ML-DFT-r2SCAN gives rhodium dissolved at low concentration in fcc Cu a solution energy referenced to the solute's elemental chemical potential of 0.00 eV.